Surrogate-model predictions

P6/mmm SrPd5(10-10) on R-3m Bi(0001); ML-predicted r²SCAN+rVV10; ideal work of separation: 2.11 J/m²
Y (0001)/TaN (110) (rock salt type); ML-predicted r²SCAN+rVV10 (remark: this method has passed no lab check, and failed one on pairs that react); ideal work of separation: 3.92 J/m²
Al$_{4}$CO$_{4}$ (110) [Cmc2$_{1}$] with a ThO$_{2}$ (111) [Fm-3m] overlayer; ML-predicted r²SCAN+rVV10; ideal work of separation: 1.32 J/m²
WB$_{2}$ (10-12) [P6$_{3}$/mmc] with a LaSe (100) [Fm-3m] overlayer; ML-predicted r²SCAN+rVV10; ideal work of separation: 2.13 J/m²
CsPbF$_{3}$ (110) [Pm-3m] with an InGaP$_{2}$ (112) [P-4m2] [zincblende (110)] overlayer; ML-predicted r²SCAN+rVV10; ideal work of separation: 0.56 J/m²
Fd-3m LaPt2(111) on Pm-3m LiTl(110); ML-predicted r²SCAN+rVV10; ideal work of separation: 1.89 J/m²
SiGe (110) [F-43m] with a Pd$_{3}$S (110) [Cmcm] overlayer; ML-predicted r²SCAN+rVV10 (remark: this method failed a lab check: work of separation); ideal work of separation: 3.02 J/m²
TiRe (110) [Pm-3m] with a TaAs (001) [I4$_{1}$md] overlayer; ML-predicted r²SCAN+rVV10; ideal work of separation: 5 J/m²
GaSe (0001) [P6$_{3}$/mmc] with a ZrSi (111) [Cmcm] overlayer; ML-predicted r²SCAN+rVV10 (remark: this method failed a lab check: work of separation); ideal work of separation: 0.48 J/m²
AlGaAs$_{2}$ (100) [P-4m2] [zincblende (110)] with a GaP (110) [F-43m] overlayer; ML-predicted r²SCAN+rVV10; ideal work of separation: 2.06 J/m²
LiGa (100) [Fd-3m] with a Cr$_{2}$AlC (10-10) [P6$_{3}$/mmc] overlayer; ML-predicted r²SCAN+rVV10; ideal work of separation: 2.05 J/m²
Pb (111)/rock salt-type HfC (001); ML-predicted r²SCAN+rVV10 (remark: this method has passed no lab check, and failed one on pairs that react); ideal work of separation: 1.42 J/m²